A fitted model's guesses for known or invented materials:

Calculations on monoclinic Y2Ga4Fe8Os (100) (Cm) with ML-RPBE yield a ΔE_C (RPBE) of 1.59 eV.
With ML-RPBE, we obtain for monoclinic Hf2TaC2 (31-4) (C2/c) a ΔE_O (RPBE) of -2.91 eV.
With an ML model of the study of adsorption in HSE06 (starting from r2SCAN's structures), we obtain for monoclinic Ca4Ta3NbO16 (10-1) (C2) an energy of adsorption of H2O from the Heyd–Scuseria–Ernzerhof (HSE06) functional of -1.11 eV.
With an ML model of the study of adsorption in HSE06+D4 (starting from r2SCAN's structures), we obtain for orthorhombic CaCu4P3 (211) (Pnma) an E_ads of OH (HSE06+D4) of -0.83 eV.
With ML-RPBE, we obtain for the (11-1) surface of Nd2NpO6 (C2/m) a ΔE_O (RPBE) of 3.05 eV.
With an ML model of the study of adsorption in HSE06+D4 (starting from r2SCAN+rVV10's structures), we obtain for trigonal CoIr2S8 (01-13) (P-3m1) an E_ads of CO (HSE06+D4) of -1.38 eV.
With ML-r2SCAN meta-GGA, we obtain for tetragonal Ca4Co8As3P4N (101) (I4mm) an energy of fluorine adsorption with the regularized-restored SCAN (r²SCAN) functional of -1.86 eV.
Calculations on hexagonal Nb2AlC (0001) (P6_3/mmc) with ML-r2SCAN meta-GGA yield an energy of hydrogen adsorption with the regularized-restored SCAN (r²SCAN) functional of -1.32 eV.
Calculations on triclinic Y5Mg36Fe22Ru (-112) (P-1) with an ML model of the study of adsorption in HSE06 (starting from r2SCAN's structures) yield an Ead of Cl using HSE06 of -2.47 eV.
Calculations on hexagonal Mg2Zn3Ga (20-21) (P6_3/mmc) with ML-RPBE yield a ΔE_O (RPBE) of -0.86 eV.
Calculations on hexagonal Cu2GaSi (11-22) (P6_3/mmc) with ML-r2SCAN meta-GGA yield a r²SCAN adsorption energy of H2O of -0.47 eV.
With ML-RPBE, we obtain for the (-112) surface of Co13As2 (P-1) a ΔE_H (RPBE) of -0.47 eV.
Calculations on rhombohedral BaSrPd (0001) (R3m) with an ML model of the study of adsorption in HSE06 (starting from r2SCAN's structures) yield an energy of adsorption of CO from the Heyd–Scuseria–Ernzerhof (HSE06) functional of -0.66 eV.
Calculations on the (112) surface of Co4Al2CP (P4mm) with an ML model of the study of adsorption in HSE06 (starting from r2SCAN's structures) yield an energy of adsorption of OH from the Heyd–Scuseria–Ernzerhof (HSE06) functional of -0.90 eV.
Calculations on the (100) surface of Mg3Co2Cu2CdSb4 (Pm) with ML-r2SCAN meta-GGA yield an energy of nitrogen adsorption with the regularized-restored SCAN (r²SCAN) functional of 0.27 eV.
Calculations on the (210) surface of NbNiB2 (Pnma) with ML-RPBE yield a RPBE adsorption energy of CO of -1.42 eV.